Learned estimates of DFT results for real and hypothetical materials.

Calculations on Mg2ScCr3O8 in R-3m, No. 166 with ML-r²SCAN+rVV10, quasi-harmonic to first order yield a direction-averaged linear expansion coefficient αL(300 K) computed with the r2SCAN functional of 4.8 10⁻⁶/K. With ML-DFT-r2SCAN, we obtain for Ca on AlGaN2(000-1) an energy per unit interface area of -0.05 J m-2.